These calculated values have been blurred a little, so none is exact

{"compound": "diamond cubic Si", "space_group": "Fd-3m", "system": "Au on Si's site next to interstitial Fe", "method": "approximate HSE", "pair binding energy (positive if bound) for Au(Si)^{0} + Fe(i)^{1+} -> (Au(Si)–Fe(i))^{1+} [eV]": 0.63}
{"compound": "monoclinic HfO2", "space_group": "P2_1/c, No. 14", "system": "Hf-site Al adjacent to Hf-site Si", "method": "approximate HSE", "remark": "the host may rearrange around Al_Hf–Si_Hf(+1)", "pair binding energy (positive if bound) for Al(Hf)^{0} + Si(Hf)^{1+} -> (Al(Hf)–Si(Hf))^{1+} [eV]": 0.9}
{"compound": "Al2O3 (aluminum oxide)", "space_group": "C2/m, No. 12", "system": "diffusion of O-site Cl via O vacancies, θ-phase, +1 charge state", "method": "approximate r²SCAN", "remark": "At the highest saddle the closed shell isn't the lowest electronic state", "migration barrier Em in the [0 1 0] direction [eV]": 4.42}
{"compound": "InP (indium phosphide)", "space_group": "F-43m, No. 216", "system": "interstitial As diffusion, zinc-blende, +1 charge state", "method": "approximate r²SCAN", "remark": "The lowest form's or the saddle's largest moves, in the smaller cell and then in HSE06, add up to over 0.8 Å, so HSE06's value is less sure", "Em (3D) [eV]": 0.63}
{"compound": "m-ZrO2", "system": "Zr-site Ge adjacent to an O self-interstitial", "method": "approximate HSE", "pair binding energy (positive if bound) for Ge(Zr)^{0} + O(i)^{1+} -> (Ge(Zr)–O(i))^{1+} [eV]": 0.67}
{"compound": "4H-SiC", "system": "C-site B adjacent to Si-site P", "method": "approximate HSE", "pair binding energy (positive if bound) for B(C)^{1-} + P(Si)^{1+} -> (B(C)–P(Si))^{0} [eV]": 0.8}
{"compound": "α-quartz SiO2", "space_group": "P3221", "system": "Ge on Si's site next to interstitial O", "method": "approximate HSE", "ε(1+/2+) − Ev [eV]": 0.65}
{"compound": "wurtzite GaN", "system": "N-site P adjacent to H in an interstitial position", "method": "approximate HSE", "pair binding energy (positive if bound) for neutral defects [eV]": 0.07}
{"compound": "wurtzite AlN", "space_group": "P6_3mc, No. 186", "system": "Al-site Mg adjacent to H in an interstitial position", "method": "approximate HSE", "pair binding energy (positive if bound) for neutral defects [eV]": 4.33}
{"compound": "HfZrO4 (hafnium zirconium oxide)", "space_group": "Pc, No. 7", "system": "O-site N adjacent to Hf-site Sc, an ordered alloy", "method": "approximate HSE", "remark": "the host may rearrange around N_O–Sc_Hf(+4)", "Ec − ε(3+/4+) [eV]": 4.41}